Approximate values: calculated results with some random noise added.

The approximate r²SCAN (VASP, on a learned potential's structure, cutoff ev: 450, mesh ang: 32, semicore: True) prediction for the segregation energy per point defect of a (10-15) grain boundary in Ru with S in hole 3 and O for its roomy atom is about -1.44 eV.
The energy of the highest-lying transition state in which the impurity atom moves obtained with approximate r2SCAN meta-GGA for the S–vacancy pair moving on the As sublattice in Al1 As1 (F$\bar{4}$3m, zinc-blende, q=-2) is 2.29 eV.
The approximate r2SCAN meta-GGA functional places the energy barrier for three-dimensional migration for interstitial Hf diffusion in O3 Y2 (Ia$\bar{3}$, bixbyite, q=+4) (remark: r2SCAN's barrier changed by -0.49 eV from the smaller supercell to the larger, so it may not be converged in the cell's size; In r2SCAN a form with the displaced host atom further from the guest, or the host further rearranged, lies up to 0.4 eV below the lowest compact form) at 1.42 eV.
The approximate r2SCAN meta-GGA prediction for the minimum energy found with respect to the nearest pair for charge 0 and defect–defect distance 4.87 Å of the Ba–vacancy complex (Ba$_\text{Hf}$–V$_\text{O}$) in monoclinic HfO$_{2}$ (P2$_{1}$/c) is about 2.43 eV.
The table lists the approximate r2SCAN meta-GGA energy of the highest-lying transition state in which the impurity atom moves for Ti migration by the vacancy mechanism in MgO (Fm-3m, rock-salt, on Mg's site, paired with a vacancy of Mg, charge 0) as about 2.97 eV.
Note on PtSeS on PbI2 (remark: this method failed a lab check: barrier for holes): VBO (bottom layer relative to the top layer) with approximate r²SCAN+rVV10 with HSE06 band edges is -0.15 eV.
At the approximate r²SCAN with HSE06 band edges level, the Schottky barrier Φ$_{p}$ for the InGaAs$_{2}$(001)/Er$_{2}$Pt interface (remark: this method failed its lab check; 4f levels left out) is about 0.62 eV.
Evaluating the E$_{bind}$ (Be$_\text{Ga}^{•}$ + Mg$_\text{Ga}^{×}$ ⇌ (Be$_\text{Ga}$-Mg$_\text{Ga}$)$^{•}$, isolated defects minus complex) for the Be–Mg complex (Be$_\text{Ga}$–Mg$_\text{Ga}$) in monoclinic Ga$_{2}$O$_{3}$ (remark: the host may rearrange around Be_Ga–Mg_Ga(+1)) with approximate PBE0 gives 0.2 eV.
Q: What is the approximate r²SCAN+rVV10 with HSE06 band edges VBO (bottom layer relative to the top layer) for HfNBr/SnS bilayer (remark: this method failed a lab check: barrier for holes)? A: about 1.87 eV.
For the F–Zr complex (F$_\text{O}$–Zr$_\text{Hf}$) in polar orthorhombic HfO$_{2}$ (Pca2$_{1}$), the approximate HSE06 hybrid DFT E$_{bind}$ (neutral defects, isolated defects minus complex) is about -0.01 eV.
Approximate HSE06 hybrid DFT energy of segregation to the interface from within GaAs for O as an interstitial at the interface of GaAs on Ge(001) (1.55×10¹⁴ per cm²) (remark: a nearly equal site gives another shift): about -0.50 eV.
Within approximate r²SCAN+rVV10 with HSE06 band edges, the VBO (bottom layer relative to the top layer) for BN/MoTe$_{2}$ bilayer (remark: this method failed a lab check: barrier for holes) comes to 1.60 eV.
For the fluorine interstitial defect at the interface formed by Si$_{0.75}$Ge$_{0.25}$ on the (001) face of silicon (0.84×10¹⁴ per cm²) (remark: the alloy is an ordered stand-in), we find the approximate r2SCAN meta-GGA energy of segregation to the interface from within Si$_{0.75}$Ge$_{0.25}$ to be about 0.0 eV.
